Surrogate-model predictions

## Ta5N6(10-10) on a CsPbF3(110) substrate
surrogate r²SCAN+rVV10 results
remark: this method failed a lab check: work of separation
ideal work of separation: 1.52 J/m2

## Mo2B(101) on a HfRu(110) substrate
surrogate r²SCAN+rVV10 results
ideal work of separation: 4.78 J/m2